Surrogate-model predictions

Fm-3m ThGe(100) on P4/mcc TaTe4(100) by estimated r²SCAN+rVV10 => work of separation W_sep 0.96 J/m2
tetragonal tantalum arsenide (101) on a monoclinic molybdenum ditelluride (001) substrate by estimated r²SCAN+rVV10 => work of separation W_sep 0.83 J/m2
Cu3Au(111)/molybdenum disilicide (001) (molybdenum disilicide type) stack by estimated r²SCAN+rVV10 (remark: this method has passed no lab check, and failed one on pairs that react) => work of separation W_sep 3.08 J/m2
rock-salt niobium nitride (100) on a ferroelectric orthorhombic hafnium oxide (100) substrate by estimated r²SCAN+rVV10 (remark: this method failed a lab check: work of separation) => work of separation W_sep 2.14 J/m2
P4/mmm FePt(001) on I41/amd YSi2(103) by estimated r²SCAN+rVV10 => work of separation W_sep 4.91 J/m2
C49 zirconium disilicide (021) on a β-Co(100) substrate by estimated r²SCAN+rVV10 => work of separation W_sep 3.92 J/m2
tetragonal MnIr(101) on a cubic SiC2N4(111) substrate by estimated r²SCAN+rVV10 (remark: this method failed a lab check: work of separation) => work of separation W_sep 1.47 J/m2
tetragonal NbRu(111) on a cubic TiW(100) [bcc (100)] substrate by estimated r²SCAN+rVV10 => work of separation W_sep 5.45 J/m2
scandium(0001)/Ru-terminated ruthenium monosilicide (111) (caesium chloride type) stack by estimated r²SCAN+rVV10 (remark: this method has passed no lab check, and failed one on pairs that react) => work of separation W_sep 4.28 J/m2
Os(0001) on Ca-ended CaTiO3(010) (orthorhombic perovskite structure) by estimated r²SCAN+rVV10 (remark: this method failed a lab check: a work of adhesion's change between two substrates) => work of separation W_sep 0.95 J/m2
tetragonal Hf5Te4(110) on a B2 PrCd(100) substrate by estimated r²SCAN+rVV10 => work of separation W_sep 1.58 J/m2
cubic SrMg(110) on a cubic germanium(100) substrate by estimated r²SCAN+rVV10 (remark: this method failed a lab check: work of separation) => work of separation W_sep 2.12 J/m2
hexagonal aluminum diboride (0001) on a CdI2-type palladium ditelluride (0001) substrate by estimated r²SCAN+rVV10 => work of separation W_sep 1.28 J/m2
orthorhombic calcium sulfate (010) on a cubic rubidium hexachloroplatinate (100) substrate by estimated r²SCAN+rVV10 => work of separation W_sep 0.23 J/m2
I4/m Ti5Se4(110) on R-3m NaScO2(10-14) by estimated r²SCAN+rVV10 (remark: this method failed a lab check: work of separation) => work of separation W_sep 0.59 J/m2
hexagonal beryllium oxide (0001)A on a cubic SiC2N4(111) substrate by estimated r²SCAN+rVV10 => work of separation W_sep 1.19 J/m2